- amorphous 96.1Ga2O3·3.9ZnO: ML-r2SCAN+rVV10 (remark: a learned potential made the glass) density 5.25 g/cm³
- RbPb (I4_1/acd): ML-DFT-r2SCAN hole mass 0.52 m_e
- Sc4AlTl4B7O24 (Pm): ML-DFT-HSE06 estimated band gap 2.97 eV
- amorphous 39.9Ta2O5-60.1SiO2 (mol%): ML-DFT-r2SCAN (remark: a learned potential made the glass) static dielectric constant 10.0
- Y2O2(SeO4) (I4_1/acd): ML-DFT-r2SCAN estimated band gap 3.66 eV
- amorphous SiO2/HfO2 with an oxide layer of 75% Y and 25% Al: ML-DFT-r2SCAN (remark: a learned potential made the glass; this method failed a lab check; the HfO2 is largely crystalline) threshold shift -0.288 V
- barium hexafluorostannate (R-3m), (01-12) surface plane, from the bulk band edges: ML-DFT-HSE06 ionization potential 10.73 eV
- Pb2Sn2O7 (Fd-3m), (111) surface plane: ML-RPBE adsorption energy of O by RPBE 2.62 eV
- FrScCrSeO8 (Cm): ML-DFT-HSE06 formation energy -1.77 eV per atom
- Ba4Na3Sr2O15 (P-1): ML-DFT-r2SCAN electronic permittivity 3.14
- InGaAs (87.5% In)/In0.375Al0.625As0.875Sb0.125 interface grown on In0.25Al0.75As(001): ML-HSE06+SOC (remark: this method failed a lab check) electron barrier from the first layer into the second 0.86 eV
- a-As32Sb19S49: an ML model of a learned potential density 3.70 g/cm³
- Zr2Pd2InBi (I-42d), (110) surface plane, from the bulk band edges: ML-DFT-r2SCAN ionization potential 4.25 eV
- SrB2As6 (Cmce): ML-DFT-r2SCAN electronic permittivity 9.8
- Nb4CuN3Bi (P3m1): ML-DFT-r2SCAN shear modulus 59 GPa
- SrZnSn2F8 (P-1): ML-DFT-HSE06 estimated band gap 4.63 eV
- Sr0.5Pb0.5SnO3/KTa0.5Nb0.5O3 interface grown on LaAl0.25Sc0.75O3(001): an ML model of a dielectric-dependent hybrid+SOC (remark: this method failed a lab check) hole barrier from the first layer into the second 0.50 eV
- SiGe channel with an a-Pr0.6Si0.4O1.7 dielectric: ML-r2SCAN with hybrid band edges (remark: a learned potential made the glass; this method failed a lab check; 4f levels left out) electron barrier 2.69 eV
- (MgO)2P2O7 (Pbcn): ML-r2SCAN+U shear modulus 31.6 GPa
- Sr0.5Pb0.5Ti0.75Ge0.25O3/AgTaO3 on SrTiO3(001): an ML model of a dielectric-dependent hybrid+SOC (remark: this method failed a lab check) hole barrier from the first layer into the second 0.46 eV
- Pb2Sb3O6Cl (Pnma): ML-r2SCAN+rVV10 formation energy -1.46 eV per atom
- CsFeF4 (Pbcm): ML-DFT-HSE06 electronic permittivity 2.36
- CoSeO3·H2O (P21/c), (23-1) surface, from the bulk band edges: ML-r2SCAN+U ionization potential 6.37 eV
- Fe2Sb3O8 (Cmce): ML-DFT-r2SCAN formation energy -1.46 eV per atom